Compound & Space group & Theory & Universal anisotropy index \\
\hline
Ca$_2$MgNbGe$_2$ & P$\bar{4}$m2, no. 115 & ML-r2SCAN & 0.42 \\
YbEu$_2$Bi$_3$As$_6$ & Fmm2, no. 42 & ML-r2SCAN & 0.51 \\